Machine-learning estimates, not calculations

At the ML-predicted DFT-r2SCAN level, Co_i diffusion in cubic dicopper oxide in No. 224 (cuprite, net charge 0) shows a migration barrier of 0.45 eV.

According to estimated DFT-HSE06, the complex formed by antisite nitrogen on the aluminum sublattice and an aluminum-site vacancy in aluminium nitride has a pair binding energy ((N_Al-V_Al) (q = +2) formed from N_Al (q = +2) + V_Al (q = 0), positive = bound) of 1.5 eV.

According to surrogate DFT-HSE06, the complex formed by a substitutional strontium impurity at the carbon site and iron at an interstitial site in 3C-carborundum in No. 216 (remark: shallow levels aren't counted) has a (0/-) acceptor level below the conduction band of 0.08 eV.

According to ML-DFT-HSE06, the complex formed by a substitutional lanthanum impurity at the gallium site and a substitutional sodium impurity at the gallium site in β-gallia in No. 12 has a pair binding energy (Fermi level at the host's own trapped hole's level, positive = bound) of 0.41 eV.